The following values are all machine-learning estimates of the named functional's results, rather than calculations or measurements. Some random noise has been added.

Question: For one P atom in place of a host Si atom located at the Si(001)/Hf3Si2 boundary (remark: an idealized interface), what is the interface segregation energy in estimated r2SCAN? Answer: about -1.0 eV.
In estimated r2SCAN, the dopant segregation energy (positive if the dopant prefers the semiconductor interior to every interface site) associated with N at an interstitial site at the interface between Rh and Si(001) (remark: an idealized interface) is about -1.0 eV.
Checked the estimated r2SCAN minimum segregation energy (interface minus semiconductor interior, at the most favourable site) for a single Cr interstitial at the plane of contact between Ca and Si(111) (remark: an idealized interface) and got -0.74 eV.
Using estimated r2SCAN, we find that the segregation energy (energy change on moving the dopant from inside the semiconductor to its most stable interface site) for an extra Fe atom between lattice sites at the Si(111) face beneath a layer of AgZn (remark: an idealized interface) is -1.4 eV.
Note that the estimated r2SCAN best-site segregation energy for the Au_i defect at the interface of Si(110) with an overlayer of Ni2Ge (Co2Si type) (remark: an idealized interface) is -2.4 eV.
Estimated r2SCAN | a single Cl interstitial at the interface between Os and Ge(111) (remark: an idealized interface) | solute segregation energy (energy with the dopant at its preferred interface site less that with it in the semiconductor) | -2.33 eV
Question: For the S-on-Si substitution at the interface that SiGe(110) forms with ErSb (remark: an idealized interface), what is the bulk-to-interface segregation energy in estimated r2SCAN? Answer: -3.17 eV.
The estimated r2SCAN interface segregation energy for Ta2C (relaxed from COD 8101059) on Si(001) with Zn on a host lattice site at the interface (remark: an idealized interface) is -1.72 eV.
Method: estimated r2SCAN; property: interfacial segregation energy (energy at the preferred interface site, taking the semiconductor interior as zero); structure: HfSn (relaxed from COD 2310242) on Ge(001) with Bi occupying one Ge site at the interface (remark: an idealized interface); value: -1.1 eV.
The estimated r2SCAN data give the best-site segregation energy (interface minus semiconductor interior) for a substitutional Ga atom at the plane of contact between Rh2Ge (Co2Si type) and Si(001) (remark: an idealized interface) as -0.9 eV.
Question: For an extra W atom between lattice sites at the plane of contact between YGe and Si(001) (remark: an idealized interface), what is the segregation energy (energy change on moving the dopant from inside the semiconductor to its most stable interface site) in estimated r2SCAN? Answer: -1.5 eV.
The estimated r2SCAN result for the interfacial segregation energy (energy at the preferred interface site, taking the semiconductor interior as zero) of Mg on the Si sublattice at the interface that Si(111) forms with CoSi (FeSi type) (remark: an idealized interface) is about -3.0 eV.
The predicted segregation energy per atom (most stable interface position minus a position inside the semiconductor) for Sb occupying one Si site sitting between the Tl film and the Si(001) surface (remark: an idealized interface), using estimated r2SCAN, is -1.0 eV.
For the Er2Pt (relaxed from COD 1524412)/SiGe(110) heterointerface hosting one Bi atom in place of a host Si atom (remark: an idealized interface), we find the estimated r2SCAN segregation energy (final minus initial energy as the dopant leaves the semiconductor interior for the best interface site) to be -1.6 eV.
The dopant segregation energy that estimated r2SCAN assigns to N on a host lattice site located at the Si(110)/ScAg boundary (remark: an idealized interface) is about -2.8 eV.
Checked the estimated r2SCAN segregation energy (best interface site versus semiconductor bulk, negative values favour pile-up) for interstitial Zn placed at the amorphous SiO2-on-Ge(001) interface (remark: an idealized interface; a learned potential made the glass) and got -2.3 eV.
Here the solute segregation energy (energy with the dopant at its preferred interface site less that with it in the semiconductor) for substitutional C on the Si site at the buried interface of Ta5Si3 (relaxed from COD 1528331)-covered Si(111) (remark: an idealized interface) is given by estimated r2SCAN as 0.0 eV.
Applied to the PdGe (MnP type)/Si(111) heterointerface hosting substitutional Se (remark: an idealized interface), estimated r2SCAN gives the interfacial segregation energy (energy at the preferred interface site, taking the semiconductor interior as zero) as -1.5 eV.
